ML estimates for known or invented materials

We ran ML-r2SCAN on Fe12Hf7Mo4Ti (space group R-3m, rhombohedral) and found that its imaginary part of the interband dielectric function at 5 eV is 10.

We ran ML-r2SCAN on MgBi2F8 (space group Fmm2) and found that its estimated direct band gap with SOC is 4.4 eV.

When Sc3CuMo5Pb3 (space group R3m) is calculated with ML-r2SCAN, the density of states at the Fermi level is 0.52 per eV per atom.

We ran ML-r2SCAN on La4Mo2Os3Rh7Si8 (space group P-4m2, tetragonal) and found that its reflectance (λ = 633 nm) is 50 %.